Calculated results with some random noise added

Crystal, Space group, System, Theory, Remark, Result
diamond cubic Si, -, one Se atom in place of a host Si atom directly beside an empty Si lattice site, approximate HSE06, -, pair binding energy for a Fermi level at mid-gap 2.42 eV
α-quartz SiO2, -, nearest-neighbor pair of a vacant oxygen site and a Mg_Si substitution, approximate HSE06, -, binding energy (attraction positive) for Mg_Si(-2) + v_O(0) → Mg_Si–v_O(-2) 0.37 eV
monoclinic HfO2, -, F_i interstitial beside Si substituting for Hf, approximate HSE06, some electrons of Si_Hf–F_i(-3) may be the host's own; Si_Hf–F_i can rearrange into a lower defect; some electrons of Si_Hf(-2) may be the host's own; F_i can rearrange into a lower defect, binding energy (positive if they attract) (Si_Hf(-2) + F_i(-1) → Si_Hf–F_i(-3)) -0.33 eV
4H-SiC, -, B_C-V_Si pair, approximate HSE06, B_C–v_Si(0) can rearrange into a lower defect; B_C–v_Si can rearrange into a lower defect; v_Si can rearrange into a lower defect, defect-pair binding energy for B_C(0) + v_Si(0) → B_C–v_Si(0) 1.92 eV
monoclinic Ga2O3, -, Ge_Ga-V_O complex, approximate HSE06, -, neutral complex dissociation energy 0.34 eV
theta-Al2O3, C2/m, complex of fluorine substituting for oxygen and magnesium at an aluminum site, approximate HSE06, -, binding energy (positive if they attract) (between neutral defects) 6.83 eV